Surrogate-model predictions

ML-r²SCAN+rVV10 predicts that rhombohedral Pt₃Te₄(0001)/hexagonal WC(10-10) has a work of separation (WoS) of 1 J/m2. ML-r²SCAN+rVV10 gives WC-type MoP(10-10)/tetragonal MgF₂(110) (remark: this method failed a lab check: work of separation) a work of separation (WoS) of 0.5 J/m2. ML-r²SCAN+rVV10 predicts that hexagonal Mg(10-10)/hexagonal PbI₂(0001) [4H polytype] (remark: this method failed a lab check: work of separation) has a work of separation (WoS) of 0.2 J/m2. ML-r²SCAN+rVV10 predicts that hexagonal MoC(10-10)/hexagonal Nb₃S₄(10-10) has a work of separation (WoS) of 2.2 J/m2.